Machine-learning estimates for materials that may not exist

Task: estimate the ML-r²SCAN result for As1 Ba2 Ca2 H2 P1 (P2₁/m).
Answer: high-frequency dielectric constant ε_∞ (r2SCAN) 6.57

Task: estimate the ML-r²SCAN0 result for KF (Fm-3m).
Answer: high-frequency dielectric constant 1.89

Task: estimate the ML-HSE06 result for Be1 Mg1 Te2 (Cm).
Answer: high-frequency dielectric constant 5.87

Q: What does ML-r²SCAN give for FeTiB2O6 (Immm)?
A: The high-frequency dielectric constant is 4.89.

Q: What does ML-HSE06 give for Ba3VO5 (I4/mcm)?
A: The high-frequency dielectric constant is 3.80.

Task: estimate the ML-r²SCAN result for NaGeB3 (R-3m).
Answer: high-frequency dielectric constant ε_∞ (r2SCAN) 6.89

Task: estimate the ML-r²SCAN result for Ag2 Ge1 Mn1 S4 (I4̄2m).
Answer: high-frequency dielectric constant 6.51

Task: estimate the ML-HSE06 result for Cr1 Cs1 O7 V2 (P2/c).
Answer: high-frequency dielectric constant 4.16

Q: What does ML-r²SCAN and r²SCAN+rVV10 give for Ge1 Mg1 Mn1 P4 Sn1 (C2/c)?
A: The high-frequency dielectric constant is 11.2.

Task: estimate the ML-r²SCANh result for Nd2 O5 Zr1 (Pnma).
Answer: high-frequency dielectric constant 4.13

Task: estimate the ML-HSE06 result for C₈H₈OS₂ (R3m).
Answer: high-frequency dielectric constant 3.00

Q: What does ML-HSE06 give for MgAuF6 (R-3)?
A: The high-frequency dielectric constant is 2.79.